A machine-learned model estimated all of the following values to approximate the stated functional; they are not calculations or measurements. Some random noise has been added.

For the interfacial dopant segregation energy of Li on Ge(111) with As on a host lattice site at the interface (remark: an idealized interface), surrogate DFT (r2SCAN) yields -1.48 eV.
For one Sb atom in place of a host Si atom at the interface of Si(110) with an overlayer of ScGe (remark: an idealized interface), the minimum segregation energy (interface minus semiconductor interior, at the most favourable site) at the surrogate DFT (r2SCAN) level of theory is about -1.0 eV.
Surrogate DFT (r2SCAN) puts the segregation energy (best interface site versus semiconductor bulk, negative values favour pile-up) for Be at a site normally held by Ge where V3Si (A15) meets Ge(110) (remark: an idealized interface) at about -1.1 eV.
Within surrogate DFT (r2SCAN), the segregation energy (dopant energy at the best interface site minus that inside the semiconductor) for Sb at a site normally held by Si at the PdGe/Si(100) interface (remark: an idealized interface) comes to about -0.9 eV.
Using surrogate DFT (r2SCAN), we find that the bulk-to-interface transfer energy (dopant energy at the best interface site minus that in the semiconductor) for substitutional As located at the Si(111)/Fe3Si boundary (remark: an idealized interface) is about -0.6 eV.
In this work, the solute segregation energy (energy with the dopant at its preferred interface site less that with it in the semiconductor) for an interface between CaGe (CrB type) and Ge(100) containing an extra B atom between lattice sites (remark: an idealized interface) at the surrogate DFT (r2SCAN) level is -2.07 eV.
Within the surrogate DFT (r2SCAN) approximation, the segregation energy per dopant atom for an interstitial Al atom at the buried interface of ZrSi-covered Si(110) (remark: an idealized interface) takes the value -1.89 eV.
If surrogate DFT (r2SCAN) is used for the PdSn4/Si(110) heterointerface hosting a single C atom replacing Si (remark: an idealized interface), the resulting minimum segregation energy (interface minus semiconductor interior, at the most favourable site) is about -0.5 eV.
Surrogate DFT (r2SCAN) interface segregation energy (referenced to the dopant inside the semiconductor, negative if the best interface site attracts it) for the Ag interstitial at the interface of Si(111) with an overlayer of ErBi (relaxed from COD 1539423) (remark: an idealized interface): -3.3 eV.
Surrogate DFT (r2SCAN) interface segregation energy (lowest-energy interface site minus semiconductor bulk site) for an interstitial C atom at the PtIn2 (relaxed from COD 9009697)/Ge(100) interface (remark: an idealized interface): about -1.5 eV.
When an interstitial Na atom placed at the TiSi-on-SiGe(110) interface (remark: an idealized interface) is treated with surrogate DFT (r2SCAN), the segregation energy (negative when the best interface site is more stable than a site inside the semiconductor) is about -1.04 eV.
Question: For one S atom in place of a host Si atom at the interface between ZrSi2 (C49) and Si(110) (remark: an idealized interface), what is the energy of segregation (dopant at the optimal interface site minus dopant in the semiconductor) in surrogate DFT (r2SCAN)? Answer: about -2.1 eV.
The surrogate DFT (r2SCAN) functional places the segregation energy (dopant energy at the best interface site minus that inside the semiconductor) for the EuSi2 (ThSi2 type)/Si(100) heterointerface hosting a single Bi atom replacing Si (remark: an idealized interface) at about -1.9 eV.
The surrogate DFT (r2SCAN) result for the segregation energy (final minus initial energy as the dopant leaves the semiconductor interior for the best interface site) of an interface between Zn and Si(110) containing one W atom in an interstitial position (remark: an idealized interface) is -2.00 eV.
